Rough figures, taken from calculations and perturbed at random.

With approximate DFT-r2SCAN, the segregation energy from bulk In₀.₅Ga₀.₅As for the Te-on-As substitutional defect at the interface of In₀.₅Al₀.₅As on (001)-oriented In₀.₅Ga₀.₅As (1.44×10¹⁴ cm⁻²) is about 0.1 eV.
In the approximate r²SCAN with HSE06 band edges description of the Mg/F-terminated diamond(100) interface (remark: this method failed its lab check), the hole barrier height is about 5.0 eV.
The valence band lineup (ZrS₂ measured from ZrSe₂) that approximate r²SCAN+rVV10 with HSE06 band edges assigns to the 2D heterostructure ZrSe₂/ZrS₂ (remark: this method failed a lab check: barrier for holes) is -0.88 eV.
The approximate DFT-r2SCAN value of the E(d = 3.86 Å) − E(nearest pair) for q = +2 (lowest found) for a F–Zr defect pair (F(O)–Zr(Al)) in α-Al₂O₃ is -0.16 eV.
With exchange and correlation described by approximate DFT-HSE06, the highest transition-state energy among solute hops for Cl migration by the vacancy mechanism in Y3Al5O12 (Ia-3d, garnet, on O's site, paired with a vacancy of O, charge +1) (remark: At the highest saddle the closed shell isn't the lowest electronic state) is about 3.34 eV.
Turning to Li as an interstitial at the interface of Ge on Si(110) (1.59×10¹⁴ per cm²), the approximate DFT-r2SCAN energy of an interstitial at the interface relative to the main interface site amounts to about -0.03 eV.
The approximate r²SCAN+rVV10 result for the work of separation of the BiOF(001)/CaHCl(001) interface is about 0.7 J m⁻².
The table lists the approximate DFT-r2SCAN energy barrier for three-dimensional migration for the vanadium–vacancy pair moving on the Ni sublattice in fluorite-type NiSi₂ (remark: The search reached its limit of time before it had tried every likely hop, so a lower path is likelier than usual; The final single points moved r2SCAN's barrier by +0.37 eV, so it depends on the k-points, or on which electronic state a run finds; In r2SCAN the search met a form with two or more host atoms on other elements' sites, 2.4 eV under the path's top) as about 2.9 eV.
Question: For the Mo Σ11(332) grain boundary with S at interstitial site 2, what is the grain boundary segregation energy per defect in approximate r²SCAN (Ansatz, on a learned potential's structure, coarse mesh)? Answer: -2.8 eV.
Approximate DFT-r2SCAN puts the upper-bound estimate of the (0 1 0) in-plane migration energy barrier for Fe migration by the interstitial mechanism in HfZrO4 (Pc, ordered ferroelectric, charge 0, unpaired electrons: 2) at about 2.14 eV.
For the work of separation for the B(011̄2)/Ba₂OTe(001) interface, the approximate r²SCAN+rVV10 value is 1.0 J m⁻².
Approximate DFT-r2SCAN puts the monovacancy formation energy for the Al–vacancy pair moving on the Ni sublattice in Ni at 1.36 eV.
